Within ML-r²SCAN+rVV10, ML GaTe/W (110) is found to have a work of adhesion W_adh for rigid separation of 1.35 J m⁻². Within ML-r²SCAN+rVV10, ML HfSe₂/VS₂ is found to have a work of adhesion W_adh for rigid separation of 0.27 J m⁻². ML PdS₂/Mo (100) was studied in ML-r²SCAN+rVV10, where its work of adhesion W_adh for rigid separation equals 5.85 J m⁻². monolayer PbI2 on Ag(111) was studied in ML-r²SCAN+rVV10, where its work of adhesion W_adh for rigid separation equals 0.40 J m⁻². Within ML-r²SCAN+rVV10, ML MoSSe (S side down)/Td-MoTe₂ is found to have a work of adhesion W_adh for rigid separation of 0.28 J m⁻². Within ML-r²SCAN+rVV10, ML MoSSe (S side down)/Mg (0001) is found to have a work of adhesion W_adh for rigid separation of 0.70 J m⁻². Within ML-r²SCAN+rVV10, ML ZrS₃/Y (0001) is found to have a work of adhesion W_adh for rigid separation of 5.94 J m⁻². Within ML-r²SCAN+rVV10, ML α-In₂Se₃ (tetrahedral In down)/Ti₂CCl₂ is found to have a work of adhesion W_adh for rigid separation of 0.22 J m⁻². ML WSSe (Se side down)/Sn (100) was studied in ML-r²SCAN+rVV10, where its work of adhesion W_adh for rigid separation equals 0.39 J m⁻². Within ML-r²SCAN+rVV10, monolayer ZrS2 on TiC(100) is found to have a work of adhesion W_adh for rigid separation of 0.63 J m⁻². Within ML-r²SCAN+rVV10, ML GeSe/Pd (110) is found to have a work of adhesion W_adh for rigid separation of 3.49 J m⁻². Within ML-r²SCAN+rVV10, monolayer SnS2 on ZrSiTe is found to have a work of adhesion W_adh for rigid separation of 0.23 J m⁻². ML h-BN/NbC (100) was studied in ML-r²SCAN+rVV10, where its work of adhesion W_adh for rigid separation equals 0.41 J m⁻². ML α-In₂Se₃ (tetrahedral In down)/Pb (111) was studied in ML-r²SCAN+rVV10, where its work of adhesion W_adh for rigid separation equals 0.33 J m⁻². ML MoSe₂/PtTe₂ was studied in ML-r²SCAN+rVV10, where its work of adhesion W_adh for rigid separation equals 0.28 J m⁻². Within ML-r²SCAN+rVV10, ML MoSSe (Se side down)/Ta₂Se is found to have a work of adhesion W_adh for rigid separation of 0.34 J m⁻². ML WSi₂N₄/NbN (100) was studied in ML-r²SCAN+rVV10, where its work of adhesion W_adh for rigid separation equals 0.57 J m⁻². Within ML-r²SCAN+rVV10, ML PtS₂/Ir (110) is found to have a work of adhesion W_adh for rigid separation of 2.30 J m⁻². ML WSe₂/Ag (100) was studied in ML-r²SCAN+rVV10, where its work of adhesion W_adh for rigid separation equals 0.68 J m⁻². ML PtS₂/Cr (110) was studied in ML-r²SCAN+rVV10, where its work of adhesion W_adh for rigid separation equals 2.63 J m⁻². ML WSSe (Se side down)/Ti₂CCl₂ was studied in ML-r²SCAN+rVV10, where its work of adhesion W_adh for rigid separation equals 0.29 J m⁻². Within ML-r²SCAN+rVV10, ML PdSe₂/Re (0001) is found to have a work of adhesion W_adh for rigid separation of 4.02 J m⁻². Within ML-r²SCAN+rVV10, ML HfSe₂/In (101) is found to have a work of adhesion W_adh for rigid separation of 0.48 J m⁻². Within ML-r²SCAN+rVV10, ML Sb₂Te₃/TiTe₂ is found to have a work of adhesion W_adh for rigid separation of 0.26 J m⁻². monolayer GaS on As(0001) was studied in ML-r²SCAN+rVV10, where its work of adhesion W_adh for rigid separation equals 0.22 J m⁻². Within ML-r²SCAN+rVV10, ML HfSe₂/Hf (0001) is found to have a work of adhesion W_adh for rigid separation of 1.97 J m⁻². Within ML-r²SCAN+rVV10, ML MoSe₂/Ag (111) is found to have a work of adhesion W_adh for rigid separation of 0.71 J m⁻². ML GaSe/Ta₂Se was studied in ML-r²SCAN+rVV10, where its work of adhesion W_adh for rigid separation equals 0.28 J m⁻². ML MoSe₂/Cu (111) was studied in ML-r²SCAN+rVV10, where its work of adhesion W_adh for rigid separation equals 0.91 J m⁻². ML WSe₂/NbS₂ was studied in ML-r²SCAN+rVV10, where its work of adhesion W_adh for rigid separation equals 0.36 J m⁻². ML HfSe₂/PtTe was studied in ML-r²SCAN+rVV10, where its work of adhesion W_adh for rigid separation equals 0.29 J m⁻².